Neural-network predictions for known or invented materials:

Calculations on Sc5Au2Ir4 (space group P4mm) with ML-r²SCAN yield a plasma energy ħω_p of 4.11 eV. With ML-r²SCAN, we obtain for Ti$_{13}$Si$_3$Ir$_{14}$Rh$_7$C$_7$ (space group F$\bar{4}$3m, #216) a plasma energy ħω_p of 1.80 eV. With ML-r²SCAN, we obtain for Sr$_3$Pd$_4$Sb$_4$ (space group C2/m, #12) a plasma energy ħω_p of 3.31 eV. Calculations on Zr$_2$NbCu$_5$ (space group Pbam, #55) with ML-r²SCAN yield a plasma energy ħω_p of 3.16 eV.